Estimates from a network trained on simulations:

crystal; symmetry; theory; unscreened plasma frequency [eV]
VRh14; P42/mnm; ML-DFT (r2SCAN); 6.01
La2YRh4Ge3; P-4m2; ML-DFT (r2SCAN); 2.96
In2 La1 Pd1 Pt1; P4/nmm; ML-DFT (r2SCAN); 4.21
Fe4 P1 Si3 Sr2; Imm2; ML-DFT (r2SCAN); 1.63